Estimated by a model fitted to DFT

1. Pm3̄m LaPd₃(111)/I4/mmm RbAgO(101) stack: ML-predicted r²SCAN+rVV10 (remark: this method failed a lab check: work of separation) interfacial work of separation 1.36 J/m²
2. P42/mnm RuO2(100) on R-3m Bi(01-12): ML-predicted r²SCAN+rVV10 interfacial work of separation 0.97 J/m²
3. I4/mmm NbGa₃(001)/Cmcm HfSi₂(010) stack: ML-predicted r²SCAN+rVV10 interfacial work of separation 4.22 J/m²
4. Fm3̄m YP(100)/Pnma SrCaGe(001) stack: ML-predicted r²SCAN+rVV10 (remark: this method failed a lab check: work of separation) interfacial work of separation 0.86 J/m²
5. Pa3̄ PdAs₂(111)/Pm3̄m VTc(111) stack: ML-predicted r²SCAN+rVV10 interfacial work of separation 4.19 J/m²
6. AlPO₄(101̄2) with a Pt₃Sn(111) overlayer: ML-predicted r²SCAN+rVV10 (remark: this method failed a lab check: a work of adhesion's change between two substrates) interfacial work of separation 0.68 J/m²
7. Fm3̄m Ac(100)/Pmc2₁ InGaN₂(110) [wurtzite (10-10)] stack: ML-predicted r²SCAN+rVV10 (remark: this method failed a lab check: work of separation) interfacial work of separation 2.23 J/m²
8. Pm-3m TiIr3(110) on Fd-3m YIr2(111): ML-predicted r²SCAN+rVV10 interfacial work of separation 4.57 J/m²
9. C222₁ BaNb₂O₆(010)/P2/c ScNbO₄(110) stack: ML-predicted r²SCAN+rVV10 interfacial work of separation 0.91 J/m²
10. I4/mmm WSi2(110) on R-3m Bi4Te3(10-14): ML-predicted r²SCAN+rVV10 (remark: this method failed a lab check: work of separation) interfacial work of separation 1.5 J/m²
11. I4/mcm Nb5Si3(110) on F-43m NbRuSb(110): ML-predicted r²SCAN+rVV10 (remark: this method failed a lab check: work of separation) interfacial work of separation 3.32 J/m²
12. Fm3̄m LuS(100)/P6₃/mcm Nb₅N₆(0001) stack: ML-predicted r²SCAN+rVV10 interfacial work of separation 1.32 J/m²